1. amorphous (SiO₂)₀.₆₉₆(Sc₂O₃)₀.₂₄₂(TiO₂)₀.₀₆₂: ML-r2SCAN (remark: a learned potential made the glass) predicted gap with tail states 3.67 eV
2. amorphous Ge15Ga14Se40Te31: ML-r2SCAN+D3 (remark: a learned potential made the glass) predicted gap without tail states 1.23 eV
3. amorphous (SiO₂)₀.₇₁₃(La₂O₃)₀.₁₄₄(Al₂O₃)₀.₁₀₆(SrO)₀.₀₃₇: ML-r2SCAN (remark: a learned potential made the glass) predicted gap with tail states 4.45 eV
4. amorphous Ga₂₉Te₇S₆₄ (at.%): ML-r2SCAN+D3 (remark: a learned potential made the glass) predicted gap without tail states 1.53 eV